These calculated values have been blurred a little, so none is exact

Q: What does approximate HSE06 give for La on Hf's site next to Sr on Hf's site in HfO2 (Pca21) (remark: the host may rearrange around La_Hf–Sr_Hf(0); the host may rearrange around La_Hf(+2); the host may rearrange around Sr_Hf(+2))?
A: The E_b (Fermi level at the host's own trapped hole's level, positive means attraction) is -0.72 eV.

Q: What does approximate HSE06 give for the complex formed by Ge substituting for Ga and B substituting for Ga in wurtzite GaN (P6_3mc)?
A: The E_b (neutral defects, positive means attraction) is -0.15 eV.